# Surrogate-model predictions (not first-principles results)

With ML-DFT-r2SCAN, we obtain for cubic Hf7InB6C3 (space group Pm-3m) an elastic constant (C11) of 488 GPa.
With ML-DFT-r2SCAN, we obtain for Ca2VSi3 (space group P63/mmc) an elastic constant (C11) of 162 GPa.